# Machine-learning estimates

Ag1 Al6 N4 O4 Rb1 in No. 21, (010) surface plane / ML-r2SCAN+rVV10 / ionization potential 1.5 eV
O3 W1 Y1 in No. 62, (121) surface plane / ML-r²SCAN / ionization potential 4.0 eV